Estimated by a model fitted to DFT

{"compound": "HfO2", "space_group": "Pca21", "system": "first-neighbour pair formed by the V_Hf defect and the B_Hf substitutional defect", "method": "surrogate HSE06", "remark": "shallow levels aren't counted", "ε(-3/-5) measured down from the conduction band edge [eV]": 3.84}
{"compound": "diamond", "system": "extra Fe atom between lattice sites and the B_C substitutional defect on neighbouring sites", "method": "ML-estimated HSE06", "charge-conserving binding energy for B_C(-1) + Fe_i(0) → B_C–Fe_i(-1) [eV]": 0.36}
{"compound": "4H-silicon carbide", "space_group": "P63mc", "system": "substitutional arsenic on the carbon site complexed with substitutional vanadium on the silicon site", "method": "ML-estimated HSE", "pairing energy for As(C)^• + vanadium(Si)^× → (As(C)–vanadium(Si))^• (> 0 is attractive) [eV]": 0.73}
{"compound": "germanium", "system": "Ba on Ge's site next to a vacancy of Ge", "method": "ML-estimated HSE06", "fixed-charge binding energy for Ba_Ge(0) + v_Ge(0) → Ba_Ge–v_Ge(0) [eV]": 3.92}
{"compound": "bulk 2H-WSe2", "system": "diffusing Si interstitials carrying total charge 0", "method": "ML-predicted r2SCAN", "migration barrier [eV]": 1.22}
{"compound": "bulk 2H-WS2", "system": "Re_W-Li_i complex", "method": "ML-estimated HSE06", "remark": "shallow levels aren't counted", "+2/+1 charge-state transition energy above the VBM [eV]": 0.52}
{"compound": "Al2O3", "space_group": "C2/m", "system": "+3 state of Co interstitial, θ-phase", "method": "ML-estimated HSE06", "migration energy [eV]": 1.34}
{"compound": "Y2O3", "space_group": "Ia-3", "system": "vacancy-mediated Li diffusion, bixbyite, on Y's site, paired with a vacancy of Y, charge -5", "method": "ML-r2SCAN", "energy barrier for diffusion (excluding formation) [eV]": 1.89}
{"compound": "monoclinic Ga2O3", "system": "C on O's site next to Sb on Ga's site", "method": "ML-HSE06", "neutral-state association energy [eV]": 2.03}
{"compound": "diamond cubic Si", "system": "extra Fe atom between lattice sites paired with an interstitial C atom at nearest-neighbour distance", "method": "ML-predicted HSE06", "binding energy, neutral complex from neutral partners [eV]": 1.5}
{"compound": "α-quartz SiO2", "system": "diffusing Br interstitials with charge +1", "method": "ML-r2SCAN", "hopping barrier for long-range diffusion [eV]": 0.63}
{"compound": "anatase (TiO2)", "system": "one Y atom in place of a host Ti atom with the La_Ti substitutional defect as its nearest neighbour", "method": "ML-HSE06", "remark": "shallow levels aren't counted", "(+2/+1) level measured from the valence band maximum [eV]": 0.79}